crystal  symmetry  case  functional  remark  result
chalcopyrite MgSnP$_{2}$  -  for T = 300 K  ML-r²SCAN  -  isotopically pure lattice thermal conductivity 21.0 W/(m K)
tetragonal Ba$_{5}$GaSi$_{2}$  I4/mcm  -  ML-r²SCAN  -  predicted band gap 0.00 eV
a-(ZrO$_{2}$)$_{0.857}$(Nb$_{2}$O$_{5}$)$_{0.143}$  -  -  ML-r2SCAN+rVV10  a learned potential made the glass  formation energy -3.44 eV/atom
triclinic Ti$_{3}$Sn$_{2}$Rh$_{11}$  P-1  -  ML-r²SCAN  -  energy of formation -0.58 eV per atom
rhombohedral Ag$_{3}$Al$_{4}$(10-11) slab  R-3  -  ML-r2SCAN+rVV10  -  surface energy 1.05 J/m²
hexagonal MnTa$_{3}$Te$_{6}$(0001) slab  P6$_{3}$22  -  ML-r2SCAN+rVV10  -  surface energy 0.57 J/m²
monoclinic Zn$_{2}$HgBr$_{6}$  C2/m  -  ML-r2SCAN+rVV10  -  mean electron mass 0.42 electron masses
Ge$_{0.5}$Si$_{0.5}$/Sn heterostructure, coherently strained to (001)-oriented Ge  -  -  ML-HSE06 + spin-orbit coupling  this method failed a lab check  hole barrier from the first layer into the second -0.40 eV
amorphous SiO$_{2}$/HfO$_{2}$ interface modified by an oxide layer of 75 at.% Th and 25 at.% Ga on a cation basis  -  -  ML-r²SCAN  a learned potential made the glass; this method failed a lab check; the HfO2 is largely crystalline  threshold shift -0.291 V
Pt with Cd in solid solution (400 K)  -  -  ML-r²SCAN  -  free energy of segregation to grain boundaries -0.23 eV
AgGe2BiTe6  C2/c  -  ML-r2SCAN+rVV10  without LO-TO splitting  top optical phonon 214 cm⁻¹
orthorhombic Sr$_{3}$Ni$_{6}$Sb$_{4}$As$_{2}$(121) slab  Immm  -  ML-r²SCAN  -  work function 3.81 eV